Surrogate-model predictions for known or invented materials (not simulated directly).

We ran ML-r²SCAN on Ti₃Co₂Al intermetallic [P4/mmm, No. 123] and found that its relative change in magnetic moment per unit volumetric strain, (dM/M)/(dV/V) is 1.62. We ran ML-r2SCAN+rVV10 on Ba₂GeS₅ [Cm, No. 8] and found that its transverse speed of sound is 1.91 km/s. We ran ML-r²SCAN on AlRhPdPt intermetallic [Pmmm, No. 47] and found that its C12 is 186 GPa. We ran ML-r²SCAN on CaIr₂Si₂ (calcium iridium silicide) [I4/mmm, No. 139] and found that its maximum plasma frequency is 5.27 eV.